Surrogate-model predictions

[ML-estimated HSE06] HfO2 in #29, scandium–beryllium complex (Sc_Hf–Be_i) (remark: shallow levels aren't counted): (3-/-) transition level above the valence band = 5.62 eV